Estimates from a network trained on simulations:

Calculations on monoclinic CsCo3Si4 [Cm] with ML-r2SCAN+rVV10 yield an average volume per atom of 17.1 A^3/atom.

Calculations on orthorhombic GeAu2Mg3 [Cmmm] with ML-r2SCAN yield an average volume per atom of 18.1 A^3/atom.